Values estimated by a neural network for possibly hypothetical materials (not calculations).

Calculations on In0.5Ga0.5As0.8125P0.1875/In0.875Ga0.125P on In0.5Al0.25Ga0.25As0.3125P0.6875(001) with ML-HSE06 + SOC (remark: this method failed a lab check) yield an electron barrier from the first layer into the second of 0.16 eV.